Machine-learning estimates, not calculations

crystal, symmetry, case, method, result
alpha-Al2O3, R-3c, Cd on Al's site next to Si on Al's site, ML-HSE06, "energy lowering upon pairing, Cd_Al(-1) + Si_Al(-3) → Cd_Al–Si_Al(-4) -0.45 eV"
α-quartz SiO2, -, As substituting for Si next to a Fe atom at an interstitial site, estimated HSE06, reaction energy gain for As_Si(+1) + Fe_i(+2) → As_Si–Fe_i(+3) -2.31 eV
cuprite Cu2O, -, interstitial Be adjacent to substitutional Cl on the O site, estimated HSE06, "energy lowering upon pairing, Cl_O(+1) + Be_i(+2) → Cl_O–Be_i(+3) -0.92 eV"
tetragonal SrTiO3, -, N_O substitutional defect adjacent to a vacancy on the O sublattice, ML-predicted HSE06, binding energy (positive if they attract) (Fermi level at the conduction band's bottom) 0.04 eV
monoclinic HfO2, -, Al atom occupying a Hf site paired with a missing Hf atom, ML-estimated HSE06, association energy for Al_Hf(-1) + v_Hf(-2) → Al_Hf–v_Hf(-3) 0.76 eV
hexagonal La2O3, -, S atom occupying an O site beside C replacing an O atom, ML-HSE06, reaction energy gain for C_O(+6) + S_O(0) → C_O–S_O(+6) 1.38 eV
bixbyite In2O3, -, Be-on-In substitution next to substitutional B on the In site, estimated HSE06, binding energy (positive if they attract) (B_In(0) + Be_In(-1) → B_In–Be_In(-1)) 0.09 eV
HfZrO4, Pc, "B_Hf-Sc_Hf pair, an ordered alloy", ML-HSE06, binding energy (positive if they attract) (B_Hf(-3) + Sc_Hf(-1) → B_Hf–Sc_Hf(-4)) -0.25 eV
β-Si3N4, -, N_i defect and Y occupying one Si site side by side, ML-HSE06, "complex binding energy, Y_Si(-1) + N_i(0) → Y_Si–N_i(-1) 0.6 eV"
bixbyite Y2O3, -, C_O-F_O pair, ML-HSE06, binding energy for E_F pinned at the conduction band's bottom -0.08 eV
diamond cubic Si, Fd-3m, "N on Si's site next to interstitial vanadium (V, which isn't a vacancy)", ML-predicted HSE06, binding energy (positive if they attract) (between neutral defects) 2.32 eV
3C-SiC, -, nearest-neighbour pair of the B_C substitutional defect and the As_C substitutional defect, ML-estimated HSE06, binding energy with pair and constituents neutral 2.12 eV